Estimates for ideal, clean interfaces

According to estimated r2SCAN+rVV10, Pnnm CuSe2(001) on I4/mmm In(101) has a work of interfacial separation of 0.96 J/m2.
At the estimated r2SCAN+rVV10 level, Pmmn Cu3Sn(100) on R-3 MgPdF6(01-12) (remark: this method failed a lab check: work of separation) shows a work of interfacial separation of 2.08 J/m2.
At the estimated r2SCAN+rVV10 level, zinc tin phosphide (110) on calcium hydride (011) shows a work of interfacial separation of 1.34 J/m2.
At the estimated r2SCAN+rVV10 level, I4/mcm CuAl2(211) on Pm-3m LaMg(111) shows a work of interfacial separation of 2.25 J/m2.
According to estimated r2SCAN+rVV10, titanium aluminum carbide 312 (0001) on indium phosphide (111)A (remark: this method failed a lab check: work of separation) has a work of interfacial separation of 3.33 J/m2.
According to estimated r2SCAN+rVV10, Pmmn RuB2(001) on R-3c Ga2O3(01-12) (remark: this method failed a lab check: work of separation) has a work of interfacial separation of 1.73 J/m2.
According to estimated r2SCAN+rVV10, Fm-3m Au(100) on Pnma Ba3GeO(010) (remark: this method failed a lab check: work of separation) has a work of interfacial separation of 1.22 J/m2.
According to estimated r2SCAN+rVV10, SrNb4O6(001) on potassium phosphide (0001) (remark: this method failed a lab check: work of separation) has a work of interfacial separation of 0.57 J/m2.
At the estimated r2SCAN+rVV10 level, pentamolybdenum trisilicide (100) on barium selenide (100) (remark: this method failed a lab check: work of separation) shows a work of interfacial separation of 1.15 J/m2.
At the estimated r2SCAN+rVV10 level, tantalum disilicide (10-10) on sodium chloride (110) (remark: this method failed a lab check: work of separation) shows a work of interfacial separation of 0.85 J/m2.
According to estimated r2SCAN+rVV10, Nb4N5(100) on Ba2ZnAs2(010) (remark: this method failed a lab check: work of separation) has a work of interfacial separation of 0.99 J/m2.
According to estimated r2SCAN+rVV10, the CuPd(110)/iridium oxide (101) interface (remark: this method has passed no lab check, and failed one on pairs that react) has a work of separation (WoS) of 2.21 J/m2.
According to estimated r2SCAN+rVV10, strontium hydride (001) on antimony telluride (0001) has a work of interfacial separation of 0.36 J/m2.
At the estimated r2SCAN+rVV10 level, I4/mmm NbPd3(112) on Fd-3m HfW2(110) shows a work of interfacial separation of 4.41 J/m2.
According to estimated r2SCAN+rVV10, lutetium(0001) on YbHg(100) has a work of interfacial separation of 2.5 J/m2.
According to estimated r2SCAN+rVV10, Fm-3m TaC(100) on Im-3 IrAs3(100) (remark: this method failed a lab check: work of separation) has a work of interfacial separation of 1.14 J/m2.
According to estimated r2SCAN+rVV10, gold(110) on thorium mononitride (100) has a work of interfacial separation of 2.46 J/m2.
At the estimated r2SCAN+rVV10 level, Pt2Te3(0001) on palladium thiophosphate (0001) (remark: this method failed a lab check: work of separation) shows a work of interfacial separation of 0.16 J/m2.
According to estimated r2SCAN+rVV10, molybdenum monoboride (001) on potassium bismuthide (10-11) (remark: this method failed a lab check: work of separation) has a work of interfacial separation of 0.93 J/m2.
At the estimated r2SCAN+rVV10 level, iron platinum (001) on praseodymium oxyselenide (0001) (remark: this method failed a lab check: work of separation) shows a work of interfacial separation of 2.04 J/m2.
According to estimated r2SCAN+rVV10, trinickel boride (010) on SrMg(100) has a work of interfacial separation of 3.28 J/m2.
According to estimated r2SCAN+rVV10, titanium(0001) on cobalt monosilicide (100) has a work of interfacial separation of 4.53 J/m2.
According to estimated r2SCAN+rVV10, Nb3B4(001) on YPo(100) has a work of interfacial separation of 2.13 J/m2.
At the estimated r2SCAN+rVV10 level, niobium-tin(100) on LaCuO3(01-12) shows a work of interfacial separation of 6.67 J/m2.
According to estimated r2SCAN+rVV10, Cu2SnTe3(101) on hexagonal silicon nitride (0001) (remark: this method failed a lab check: work of separation) has a work of interfacial separation of 1.31 J/m2.
According to estimated r2SCAN+rVV10, iridium oxide (110) on ε-GaSe(0001) (remark: this method failed a lab check: work of separation) has a work of interfacial separation of 0.47 J/m2.
At the estimated r2SCAN+rVV10 level, tungsten monoboride (001) on titanium dioxide (100) [P4_2/mnm] (remark: this method failed a lab check: work of separation) shows a work of interfacial separation of 1.13 J/m2.
According to estimated r2SCAN+rVV10, P4/mmm BaNb4O6(001) on R-3m Ba3V2O8(0001) (remark: this method failed a lab check: work of separation) has a work of interfacial separation of 0.82 J/m2.
According to estimated r2SCAN+rVV10, Hf5Te4(110) on Rb2Se3(010) (remark: this method failed a lab check: work of separation) has a work of interfacial separation of 0.49 J/m2.
At the estimated r2SCAN+rVV10 level, lutetium(10-11) on calcium tungstate (101) (remark: this method failed a lab check: work of separation) shows a work of interfacial separation of 1.47 J/m2.
At the estimated r2SCAN+rVV10 level, I4/mmm TiH2(112) on I4/mcm Ta2B(101) shows a work of interfacial separation of 3.74 J/m2.
At the estimated r2SCAN+rVV10 level, Hf5Te4(110) on strontium orthotitanate (001) (remark: this method failed a lab check: work of separation) shows a work of interfacial separation of 1.06 J/m2.